The following values are all machine-learning estimates of the named functional's results, rather than calculations or measurements. Some random noise has been added.

Q: What is the ML-predicted HSE06 defect binding energy (pair and separate parts all uncharged, positive means bound) for one O atom in an interstitial position and a single Nb interstitial side by side in SiGe, ordered as zinc blende (the real alloy is random)? A: about 0.8 eV.
For K(110) on C-ended W2C(110) (ζ-Fe2N structure) with 10.0 atoms of H per square nanometre where the two meet (remark: this method has passed no lab check, and failed one on pairs that react), the work of separation (relaxed separated slabs minus the joined interface, per unit area, with the impurity on its preferred side) at the ML-predicted r2SCAN+rVV10 level of theory is about 1.59 J/m2.
With exchange and correlation described by ML-predicted r2SCAN+rVV10, the work of separation (relaxed, with the impurity staying on whichever surface gives the lower energy) for a film of Ga(010) on CoSi(001) (FeSi structure) with H at an areal density of 4.2 nm^-2 at the interface (remark: this method has passed no lab check, and failed one on pairs that react) is 2.2 J/m2.
With exchange and correlation described by ML-predicted r2SCAN+rVV10, the interfacial work of separation (both surfaces relaxed, impurity retained by the one that binds it more strongly) for the interface between Ru(0001) and La2SiO5(-101) (X1 oxyorthosilicate structure) containing F at an areal density of 2.8 nm^-2 (remark: this method failed a lab check: a work of adhesion's change between two substrates) is about 1.77 J/m2.
Turning to Ge at a site normally held by Si at an interface site in the Gd5Si3 (relaxed from COD 1533596)/Si(111) stack (remark: an idealized interface), the ML-predicted r2SCAN segregation energy (final minus initial energy as the dopant leaves the semiconductor interior for the best interface site) amounts to about 0.0 eV.
Checked the ML-predicted r2SCAN work of separation after relaxation for In(101) deposited over 3/4 ML of Ti on Hf-ended orthorhombic perovskite-type SrHfO3(101) (remark: not checked against measurements) and got 1.17 J/m2.
The table lists the ML-predicted HSE06 binding energy (cost of moving the two defects far apart, all species neutral) for the first-neighbour pair formed by a single O interstitial and one H atom in an interstitial position in AlAs as 1.9 eV.
The value we adopt for the ML-predicted r2SCAN+rVV10 interfacial work of separation (both surfaces relaxed, impurity retained by the one that binds it more strongly) of Sn(100) in contact with MnP-type PtSi(111) across an interface containing B at an areal density of 12.8 nm^-2 (remark: this method has passed no lab check, and failed one on pairs that react) is 1.38 J/m².
